Learned estimates of DFT results for possibly hypothetical materials:

With ML-r²SCAN, we obtain for the (0001) surface of Ba3Mg2Cu2As4 (P-3m1) (from the bulk band edges) an ionization potential (IP) of 2.3 eV.
Calculations on single-layer PdS2 supported on Sb(01-12) with ML-r2SCAN+rVV10 yield an unrelaxed W_sep of 0.4 J/m^2.
Calculations on amorphous Ge14In7Se79 with ML-r2SCAN+rVV10 (remark: a learned potential made the glass) yield an elastic modulus (E) of 15 GPa.
Calculations on Ti3SiSe8(111) surface (Cmmm) with ML-r²SCAN yield a surface energy per unit area of 0.2 J/m^2.
With ML-r2SCAN+rVV10 with HSE06 band edges, we obtain for a SrPd5(10-10) (P6/mmm)/CdS(111)A (F-43m) Schottky contact, lattice match 2 (remark: this method failed a lab check) a φBn of 0.3 eV.
Calculations on the point defect Sn_In in Cu2InGaO4 (P-3m1) with ML-DD-RSH-CAM (remark: further charges may be stable) yield a charge-state transition level (+1/0) referenced to the VBM of 2.6 eV.
With ML-r2SCAN+U, we obtain for Li2FeCrO4 (I-4m2) (T/K = 300) a lattice thermal conductivity without isotope scattering of 11 W m⁻¹ K⁻¹.
With ML-r²SCAN, we obtain for Rb24La7GaSb16O48 (P-3m1) an effective mass of electrons of 1.7 m_0.